InH16SeN10Cl7 [I4/m, tetragonal]
functional: ML-r2SCAN+rVV10
predicted smallest direct gap: 3.5 eV